compound, space group, theory, result
C9H20N2O4, C2/m, ML-HSE06, ε∞ 2.35
BaGaSiH, P3m1, ML-HSE06, ε∞ 13.1
K2RbFeF6, Fm-3m, ML-HSE06, ε∞ 2.02
ZrSnS3, Cmc2_1, "ML-HSE06, on the structure from r²SCAN+rVV10", ε∞ (HSE06) 8.6